formula  theory  valence band offset (film relative to the substrate) [eV]
SrO(100) [Fm-3m]/Te$_{2}$O$_{5}$(100) [P2$_{1}$] junction  ML-r2SCAN+rVV10 with HSE06 band edges  1.60
Cu$_{2}$CdSnS$_{4}$(001) [I-42m]/RuGa$_{2}$(111) [Fddd] junction  ML-r2SCAN+rVV10 with HSE06 band edges  -1.17
MgO(100) [Fm-3m]/CsPbCl$_{3}$(100) [Pm-3m] junction, fit 2  ML-r2SCAN+rVV10 with HSE06 band edges  -1.12
CaB$_{2}$O$_{4}$(001) [Pbcn]/Cu$_{2}$MgSiSe$_{4}$(010) [Pmn2$_{1}$] junction  ML-r2SCAN+rVV10 with HSE06 band edges  -2.45